Estimates, from a fitted model

# ML-estimated average volume per atom [Å³]
Cd1 F6 H6 O3 U1 | 10.8
Ge1 O1 Th1 | 18.9
Cs1 S6 U1 W1 | 28
PaTe2 | 30